Surrogate-model predictions

According to ML-DFT-HSE06, the lithium interstitial neighboring substitutional silicon (Li_i–Si_C) in C (carbon) in Fd-3m, #227 has a binding energy E_b (isolated defects minus complex) for (Si_C–Li_i)^{0} from Si_C^{0} + Li_i^{0} of 0.49 eV.
According to ML-predicted DFT-HSE06, tantalum on the gallium site neighboring germanium on the gallium site (Ta_Ga–Ge_Ga) in beta-gallium oxide in C2/m, #12 has a binding energy E_b (isolated defects minus complex) for Fermi level at the conduction band minimum of 0.04 eV.
At the ML-estimated DFT-HSE06 level, Be on Ge's site next to a vacancy of Ge in rutile GeO2 in P42/mnm (remark: shallow levels aren't counted) shows an E_c − ε(5-/6-) of 0.67 eV.
According to ML-predicted DFT-HSE06, the hydrogen interstitial neighboring the iron interstitial (H_i–Fe_i) in cuprite cuprous oxide (remark: shallow levels aren't counted) has an ε(1+/0) − E_v of 1.37 eV.
According to ML-predicted DFT-r2SCAN, vacancy-assisted diffusion of substitutional barium on germanium sites in diamond-cubic germanium (charge state +2) has a migration barrier of 2.15 eV.
According to ML-predicted DFT-HSE06, P on O's site next to Sr on Zr's site in monoclinic ZrO2 in P21/c (remark: shallow levels aren't counted) has an ε(5+/3+) − E_v of 1.58 eV.
At the surrogate DFT-HSE06 level, scandium on the indium site neighboring arsenic on the phosphorus site (Sc_In–As_P) in zinc-blende indium phosphide shows a binding energy E_b (isolated defects minus complex) for neutral defects of 0.01 eV.
At the ML-estimated DFT-HSE06 level, B on Si's site next to interstitial N in 3C-SiC in F-43m (remark: shallow levels aren't counted) shows an E_c − ε(2+/1+) of 1.88 eV.
At the estimated DFT-HSE06 level, the oxygen interstitial neighboring tellurium on the fluorine site (O_i–Te_F) in CaF2 (calcium fluoride) in Fm-3m, #225 (remark: shallow levels aren't counted) shows an ε(4+/3+) − E_v of 0.83 eV.
According to ML-estimated DFT-HSE06, strontium on the boron site neighboring germanium on the boron site (Sr_B–Ge_B) in h-boron nitride (remark: shallow levels aren't counted) has an ε(1+/0) − E_v of 1.54 eV.
At the estimated DFT-HSE06 level, As on In's site next to Fe on Ga's site in InGaZnO4 in P2/m (an ordered alloy) shows a binding energy E_b (isolated defects minus complex) for (As_In–Fe_Ga)^{0} from As_In^{0} + Fe_Ga^{0} of 0.25 eV.
At the estimated DFT-HSE06 level, a missing oxygen atom neighboring carbon on the titanium site (v_O–C_Ti) in anatase titanium dioxide in I41/amd, #141 shows a binding energy E_b (isolated defects minus complex) for (C_Ti–v_O)^{2+} from C_Ti^{0} + v_O^{2+} of 0.8 eV.